Compound  Space group  System  Method  Remark  Result
CsLaPdO3  P21/m  -  ML-HSE06  -  high-frequency dielectric constant 4.1
(Al0.72Y0.28)2O3 glass  -  -  ML-r²SCAN  a learned potential made the glass  static relative permittivity 11
monolayer SnS2/As(0001)  -  -  ML-r2SCAN+rVV10  -  rigid work of separation 0.3 J m-2
AcAsMgO6Sr  P42/mmc, tetragonal  neutral point defect Vac_{O}, in the oxygen-rich limit  ML-r²SCAN  -  formation enthalpy 4.6 eV
bilayer NbRuSe4  -  -  ML-r2SCAN+rVV10  this method failed a lab check  ideal work of separation 0.37 J m-2
BiS5Sc7  Cmcm, orthorhombic  -  ML-r2SCAN+rVV10  -  estimated electronic band gap 0.0 eV
CuHfS3Tl(001) surface  Pnma, orthorhombic  -  ML-r²SCAN  -  valence band maximum below the vacuum level 4.2 eV
RhIn contact on CdSe(10-10)  -  -  ML-r²SCAN  -  areal energy density of the interface 0.7 J m-2
F6IrNi  R-3, rhombohedral  -  ML-HSE06  -  high-frequency dielectric constant 2.8
BiMgO6Sb  P42nm, tetragonal  -  ML-r²SCAN  -  enthalpy of formation -1.7 eV/atom
CaZnB6O8(OH)6·3H2O  P2/c  -  ML-r²SCAN  -  hole effective mass 9 m_0
AgInTe4Zn2  I-42m, tetragonal  -  ML-r2SCAN+rVV10  -  κL (avg., isotopically pure, 300 K, r2SCAN-BTE) 4 W m⁻¹ K⁻¹
Cs2GePb(151) surface  C2, monoclinic  from the bulk band edges  ML-r²SCAN  -  valence band maximum below the vacuum level 2.0 eV
As3Co4Ge  Pm, monoclinic  -  ML-HSE06  -  estimated electronic band gap 0.0 eV
MgGa2Hg3Se5  I-4  neutral Se vacancy, Se-rich  ML-r2SCAN+rVV10  -  formation enthalpy 2.0 eV
La-Zr-Ti-O glass (cation ratio La:Zr:Ti = 66:26:8)  -  -  ML-r2SCAN+rVV10  a learned potential made the glass  ΔEf -3.7 eV/atom
Zr5Ge3 contact on diamond(100)  -  -  ML-r²SCAN  -  areal energy density of the interface 3.6 J m-2
K6Ac2In3AsF18  P21/c  -  ML-r²SCAN  -  rigidity modulus 19 GPa
Ba3Nb2O7  I4/mmm, tetragonal  -  ML-r²SCAN  -  ħω_p 3.3 eV
CAS2(01-12) surface  P-3c1, trigonal  from the bulk band edges  ML-r2SCAN+U  -  valence band maximum below the vacuum level 7.8 eV
AlCo2Ti  Pmma, orthorhombic  -  ML-r²SCAN  -  bulk modulus 162 GPa
Al-Ta-Si-O glass (cation ratio Al:Ta:Si = 60:32:8)  -  -  ML-r²SCAN  a learned potential made the glass  formation energy E_f -3.0 eV/atom
GaSb0.1875As0.8125/Al0.75In0.25P heterojunction grown on InAs(001)  -  -  ML-HSE06 with spin–orbit coupling  this method failed a lab check  band offset VBM(GaAs0.8125Sb0.1875) − VBM(In0.25Al0.75P) 0.8 eV
Si-Al-Ca-O glass (cation ratio Si:Al:Ca = 53:33:14)  -  -  ML-r2SCAN+rVV10  a learned potential made the glass  elastic modulus (E) 79 GPa
NaNbO3/LaScO3 heterojunction grown on LSAT(001)  -  -  an ML model of a dielectric-dependent hybrid with spin–orbit coupling  this method failed a lab check  band offset CBM(LaScO3) − CBM(NaNbO3) 3.0 eV
chromium metal  Pm-3n, cubic  dilute Y dopant  ML-r²SCAN  -  heat of solution with respect to the pure elemental solute 3.8 eV
MnAu on amorphous ZrO2  -  -  ML-r²SCAN  a learned potential made the glass  unrelaxed work of adhesion 1.0 J m-2
Al4GeO8  C2/m, monoclinic  point defect Vac_{O}, under the most favorable growth conditions for the defect  ML-r2SCAN with HSE06 band edges  further charges may be stable  defect formation energy at mid-gap 2.6 eV
CoO8Te3Zn  C2, monoclinic  -  ML-HSE06  -  estimated electronic band gap 4.1 eV
NiO7P2  C2, monoclinic  migration of the O vacancy, ion charge: -2, path: the easiest  ML-r2SCAN+rVV10 on a learned potential's paths  -  diffusion barrier 0.9 eV
Al2GeO4  Ama2, orthorhombic  -  ML-r²SCAN  -  average electron effective mass 1.0 m_0
InAs/Hg0.3125Zn0.6875Se0.125Te0.875 on Zn0.125Cd0.875Te(001)  -  -  ML-HSE06 with spin–orbit coupling  this method failed a lab check  band offset CBM(Hg0.3125Zn0.6875Se0.125Te0.875) − CBM(InAs) 0.8 eV